beta-RbNdMo2O8, H at an interstitial site (H_i) by ML-HSE06 (remark: further charges may be stable; 4f levels left out) -> transition level above valence band (0/-1) 4.78 eV
AlP (aluminium phosphide) (No. 216), C substitutional on P (C_P) by ML-HSE06 (remark: further charges may be stable) -> transition level above valence band (0/-1) 0.11 eV
RbLuBeF6 (No. 11), antisite Rb on the F sublattice (Rb_F) by ML-r2SCAN with HSE06 band edges (remark: further charges may be stable) -> transition level above valence band (0/-1) 8.33 eV
CdZn4Te5 (I-4), Cd on Te's site by ML-r2SCAN with HSE06 band edges (remark: further charges may be stable) -> transition level above valence band (0/-1) 1.59 eV
Zn2Si2AsP3 (No. 5), Cr substitutional on Zn (Cr_Zn) by ML-r2SCAN with HSE06 band edges (remark: further charges may be stable) -> transition level above valence band (0/-1) 1.44 eV
BiSb3O6 (No. 8), Sb-site vacancy (V_Sb) by ML-HSE06 (remark: further charges may be stable) -> transition level above valence band (0/-1) 1.10 eV
SiP2O7 (P63/m), B on Si's site by ML-HSE06 (remark: further charges may be stable) -> transition level above valence band (0/-1) 1.62 eV
RuMo2Se4 (No. 2), Sb substitutional on Se (Sb_Se) by ML-r2SCAN with HSE06 band edges (remark: further charges may be stable) -> transition level above valence band (0/-1) 0.25 eV